Properties predicted by machine learning (not simulated directly)

Formula, Symmetry, System, Functional, Remark, Result
aluminium trichloride, No. 167, "interstitial chlorine diffusion, ion charge: -1, path: the easiest", ML-r2SCAN on a learned potential's paths, -, migration barrier Em 0.13 eV
NiTbCCl2, No. 194, -, ML-r2SCAN meta-GGA, -, electron-phonon resistivity at 300 K 64 uOhm cm
elemental manganese, No. 213, dilute Rh impurity, ML-r2SCAN meta-GGA, -, solution energy E_sol (elemental solute reference) -0.98 eV
"hexagonal Ti2InN(0001)/hexagonal AlN(10-10) stack, fit 2", -, -, ML-r2SCAN+rVV10, this method failed a lab check, ideal work of separation 3.13 J/m2
SnCaNaCl5, No. 1, "Cl–Ca exchange defect, charge: 0", ML-r2SCAN+rVV10, -, close anti-site pair energy 2.40 eV
SrHfO3–BaSnxTi1−xO3 (x = 0.25) heterointerface on LaScO3(001), -, -, an ML model of a dielectric-dependent hybrid + SOC, this method failed a lab check, VBO (first layer − the second layer) -0.58 eV
amorphous Ga28Sb5Te67, -, -, ML-r2SCAN+D3, a learned potential made the glass, predicted gap without tail states 1.09 eV
β-Ga2O3–β-AlxIn1−xGaO3 (x = 0.5) heterointerface on β-Al0.75Ga1.25O3(010), -, -, an ML model of a dielectric-dependent hybrid + SOC, this method failed a lab check, VBO (first layer − the second layer) -0.28 eV
In2Rh3S2, No. 166, "neutral rhodium vacancy, Rh-rich conditions", ML-r2SCAN meta-GGA, -, ΔEf 1.35 eV
BeMg3GeSe4S, No. 156, evaluated at temperature T = 300 K, ML-r2SCAN+rVV10, -, κ_lat without phonon-isotope scattering 4.0 W/m-K
Al8CoFe2, No. 12, (20-1) slab, ML-r2SCAN meta-GGA, -, meta-GGA (r2SCAN) adsorption energy for *H -0.59 eV
RuAl(110) on RuO2(100) (rutile structure), -, -, ML-r2SCAN+rVV10, this method failed a lab check, ideal work of separation 3.03 J/m2